Values estimated by a neural network for possibly hypothetical materials (not simulated directly):

ML-r²SCAN+rVV10 gives Fr2SnS3 [C2/m] (at 300 K) a phonon thermal conductivity of the isotopically pure crystal of 0.42 W/(m K).
ML-DFT-r2SCAN gives pyrochlore dysprosium dititanate (at 300 K) a phonon thermal conductivity of the isotopically pure crystal of 1.73 W/(m K).
ML-r²SCAN+rVV10 predicts that RaLuAgS3 [Pna21] (at 300 K) has a phonon thermal conductivity of the isotopically pure crystal of 1.16 W/(m K).
ML-DFT-r2SCAN predicts that LiZrCoSn [F-43m] (at 300 K) has a phonon thermal conductivity of the isotopically pure crystal of 15.9 W/(m K).
ML-r²SCAN+rVV10 predicts that Rb2YPuTe4 [P2/m] (at 300 K) has a phonon thermal conductivity of the isotopically pure crystal of 1.98 W/(m K).
ML-r²SCAN+rVV10 predicts that Si$_{3}$BP$_{5}$ [P1] (temperature: 300) has a κ$_{L}$ (avg., isotopically pure, 300 K, r2SCAN-BTE) of 63 W/(m K).
ML-DFT-r2SCAN predicts that C$_{4}$H$_{16}$I$_{4}$N$_{2}$O$_{2}$Sn [P2$_{1}$/c] has a κ$_{L}$ (avg., isotopically pure, 300 K, r2SCAN-BTE) of 0.76 W/(m K).
ML-DFT-r2SCAN predicts that CaCN2 [P63/mmc] (at 300 K) has a phonon thermal conductivity of the isotopically pure crystal of 12.0 W/(m K).
ML-r²SCAN+rVV10 predicts that FrPd$_{2}$S$_{3}$ [R-3m] (at 300 K) has a phonon thermal conductivity of the isotopically pure crystal of 2.77 W/(m K).
ML-r²SCAN+U predicts that GeMnO(AsO$_{3}$) [Pnma] (at 300 K) has a phonon thermal conductivity of the isotopically pure crystal of 3.6 W/(m K).
ML-DFT-r2SCAN gives CuCd$_{2}$O$_{3}$ [R-3m] (at 300 K) a phonon thermal conductivity of the isotopically pure crystal of 7.8 W/(m K).
ML-r²SCAN+rVV10 predicts that MgHgCd2Se4 [I-42m] (at 300 K) has a phonon thermal conductivity of the isotopically pure crystal of 1.31 W/(m K).
ML-r²SCAN+rVV10 gives MgGa2F8 [C2/m] (at 300 K) a phonon thermal conductivity of the isotopically pure crystal of 6.4 W/(m K).
ML-r²SCAN+rVV10 predicts that LiCu2PSe4 [I-4] (at 300 K) has a phonon thermal conductivity of the isotopically pure crystal of 2.51 W/(m K).
ML-DFT-r2SCAN predicts that Na$_{2}$ZnGeO$_{4}$ [Pna2$_{1}$] (temperature: 300) has a κ$_{L}$ (avg., isotopically pure, 300 K, r2SCAN-BTE) of 4.3 W/(m K).
ML-DFT-r2SCAN predicts that NiGeN2 [I-42d] has a κ$_{L}$ (avg., isotopically pure, 300 K, r2SCAN-BTE) of 55 W/(m K).
ML-DFT-r2SCAN gives Ba$_{2}$CaTi$_{2}$O$_{7}$ [Fmm2] (temperature: 300) a κ$_{L}$ (avg., isotopically pure, 300 K, r2SCAN-BTE) of 3.6 W/(m K).
ML-r²SCAN+U gives MnGeO$_{4}$ [Cmcm] (at 300 K) a phonon thermal conductivity of the isotopically pure crystal of 31.7 W/(m K).
ML-DFT-r2SCAN gives AlGa$_{4}$AgGe$_{2}$S$_{11}$ [P2/c] a κ$_{L}$ (avg., isotopically pure, 300 K, r2SCAN-BTE) of 1.16 W/(m K).
ML-DFT-r2SCAN predicts that CaHg$_{7}$O$_{8}$ [P-6m2] has a κ$_{L}$ (avg., isotopically pure, 300 K, r2SCAN-BTE) of 2.66 W/(m K).
ML-DFT-r2SCAN predicts that K$_{3}$V$_{3}$O$_{6}$(BO$_{3}$)$_{2}$ [P-62m] (at 300 K) has a phonon thermal conductivity of the isotopically pure crystal of 1.07 W/(m K).
ML-DFT-r2SCAN gives Sr6Lu2W3O18 [R-3m] (at 300 K) a phonon thermal conductivity of the isotopically pure crystal of 1.87 W/(m K).
ML-r²SCAN+rVV10 gives Rb2Pt3S4 [Fmmm] (at 300 K) a phonon thermal conductivity of the isotopically pure crystal of 2.62 W/(m K).
ML-DFT-r2SCAN gives MnBeP$_{3}$ [Pca2$_{1}$] (at 300 K) a phonon thermal conductivity of the isotopically pure crystal of 33 W/(m K).